* As2Br9Fr3 in #141: ML-r2SCAN+rVV10 conduction-band effective mass parallel to the ab plane 0.35 mₑ